Task: estimate the ML-r2SCAN+rVV10 with HSE06 band edges result for NiAl(110) on YPO4(100) (zircon structure).
Answer: n-type SBH 3.42 eV

Task: estimate the ML model of a learned potential result for amorphous Ge$_{28}$Si$_{10}$Se$_{62}$ (at.%).
Answer: density ρ 3.97 g/cm³

Task: estimate the ML-r2SCAN and HSE06 result for Sc(IO3)(SeO4) (P3).
Answer: optical dielectric constant 3.26

Task: estimate the ML-r2SCAN+rVV10 result for Zr$_{4}$Sc$_{9}$ (No. 164).
Answer: ΔH$_{f}$ 0.04 eV per atom